Surrogate-model predictions

1. cubic ScPtSb (110)/cubic InSb (110): surrogate r²SCAN+rVV10 work of separation 1.69 J/m2
2. trigonal CaCd2Sb2 (0001)/rhombohedral MgPSe3 (0001): surrogate r²SCAN+rVV10 work of separation 0.26 J/m2
3. cubic YPt3 (110)/cubic SrF2 (110): surrogate r²SCAN+rVV10 (remark: this method failed a lab check: work of separation) work of separation 1.55 J/m2
4. Fm-3m Rh(111) on Fm-3m PtSn2(111): surrogate r²SCAN+rVV10 work of separation 2.68 J/m2
5. Fm-3m Co2MnSi(211) on Pm-3m VIr3(100): surrogate r²SCAN+rVV10 work of separation 5.14 J/m2
6. cubic YB6 (110)/orthorhombic Cr3C2 (101): surrogate r²SCAN+rVV10 work of separation 4.09 J/m2
7. trigonal CaCd2Sb2 (0001)/orthorhombic Sr2Si (010): surrogate r²SCAN+rVV10 work of separation 1.32 J/m2
8. CsCl-type ThTe (110)/orthorhombic CoB (210): surrogate r²SCAN+rVV10 work of separation 2.87 J/m2